Estimates, from a fitted model

For each compound: ML-estimated energy gap [eV]; ML-estimated bulk modulus B [GPa]; ML-estimated shear modulus [GPa]
H1 O1 Sc1 is 4.12 126 72
As1 N1 O1 is 3.57 39.4 27.7
Cu1.85Hg1.06Sn1.02S3.256Te0.814 is 0.82 63 21.6
Ba1 Nd2 S4 is 2.77 62 31.8
orthorhombic In1 Na1 S6 Se2 [Pnma] is 2.16 19.4 10.0
Bi1 O3 P1 is 3.28 46.2 25.7
CsTi0.23W1.77O6 is 3.30 75 38.0
As1 Gd2 Rb1 S7 is 2.49 33.9 18.0
CsSnCl0.27Br2.73 is 1.85 17.4 8.5
CsGaZnSe3 [Cmcm] is 2.77 22.6 12.7
K0.8Na1.2P3 is 1.39 23.7 13.9
Cs7 Eu1 F15 Y2 is 4.34 26.9 12.3
Gd1.31Sc0.69Se3 is 1.10 71 33.3
Er1.8Lu0.2S3 is 2.51 79 35.6
Cu3NbS3.99Se0.01 is 2.59 43.0 25.1
CaZr0.98Hf0.02N2 is 1.79 168 130
SrPdF6 [R-3] is 2.90 27.7 15.1
Li9 Sb13 is 0.69 30.8 16.9
Ni0.95Mn0.05PS3 is 1.63 31.9 21.2
trigonal Ge1 In1 Se3 [P-31m] is 1.59 37.7 16.8
hexagonal Zn0.04Cd0.96S [P63mc] is 2.46 61 18.0
O5 Pt2 W1 is 1.69 161 56
Cs2AgBiBr3.2I2.8 is 2.08 21.2 8.4
Al2 S6 Zn3 is 3.90 65 29.3